Estimates from a network trained on simulations for possibly hypothetical materials (not simulated directly):

Calculations on a Zr2Cu/4H-SiC (000-1) stack with ML-r²SCAN with HSE06 band edges (remark: this method failed a lab check) yield an electron barrier of 1.3 eV.

Calculations on a (110) slab of monoclinic BaGa2TiO6 in C2/c (from the bulk band edges) with ML-HSE yield an ionization potential of 7.7 eV.

Calculations on cubic Ta2O3F3 in Pm-3m with ML-r²SCAN (remark: without LO-TO splitting) yield a top optical phonon of 793 cm⁻¹.

Calculations on orthorhombic Mg2PN3 in Cmc21 with ML-r²SCAN yield an energy of formation of -1.1 eV per atom.